Compound, Symmetry, Functional, Transverse elastic wave velocity v_t [km s⁻¹]
LiUF6, "R-3, no. 148", ML-r2SCAN+U, 1.78